README: all listed values are machine-learned estimates of what the stated method would give and should not be cited as calculations or measurements. Some random noise has been added.

Question: For an interstitial Ni atom in the interfacial region of TaGe2/Si(001) (remark: an idealized interface), what is the energy of segregation (dopant at the optimal interface site minus dopant in the semiconductor) in ML-estimated r2SCAN? Answer: -1.7 eV.
Turning to a single O atom replacing Sb and interstitial Fe side by side in GaSb, the ML-estimated HSE06 complex binding energy (sum of the two neutral formation energies minus that of the neutral pair) amounts to about 1.92 eV.
Turning to a pair of adjacent defects in Hf0.5Zr0.5O2 in hafnia's polar orthorhombic form, with Hf and Zr in alternate (001) planes comprising one Bi atom in place of a host Hf atom and an interstitial Zr atom, the ML-estimated HSE06 pair binding energy (neutral charge states, negative if unbound) amounts to 2.4 eV.
With ML-estimated r2SCAN, the interfacial segregation energy for Sn on a host lattice site at the interface that Si(001) forms with amorphous Tb2O3 (remark: an idealized interface; a learned potential made the glass) is 0.39 eV.
With exchange and correlation described by ML-estimated HSE06, the neutral binding energy (referenced to the two isolated neutral defects, positive if pairing is favoured) for the Ga_N substitutional defect paired with interstitial Pd at nearest-neighbour distance in orthorhombic Si2N2O is 5.7 eV.
The ML-estimated r2SCAN result for the work of separation of Co(0001) in contact with Ta-ended tungsten carbide-type TaN(10-11) across an interface containing O impurities at 6.4e14 cm⁻² (remark: not checked against measurements) is 1.3 J/m².
For reference, the ML-estimated r2SCAN+rVV10 relaxed separation work (lower of the values for leaving the impurity on the film or on the substrate) for an overlayer of In(101) on baddeleyite-type ZrO2(001) with 13.4 B atoms per square nanometre at the buried interface (remark: this method failed a lab check: a work of adhesion's change between two substrates) is 1.3 J/m2.
Modelling Ag substituting for Te next to one Mo atom adsorbed on the sheet in monolayer MoTe2 with ML-estimated HSE06, one finds that the pair dissociation energy (energy needed to split the neutral pair into isolated neutral defects) is 1.00 eV.
The predicted binding energy (cost of moving the two defects far apart, all species neutral) for one Nb atom in an interstitial position as a nearest neighbour of Nb substituting for Si in silicon, using ML-estimated HSE06, is 1.9 eV.
The entry for interstitial Cr at the interface of Si(001) with an overlayer of amorphous Sc0.8Y0.2O1.5 (remark: an idealized interface; a learned potential made the glass) records the ML-estimated r2SCAN interfacial segregation energy as 0.07 eV.
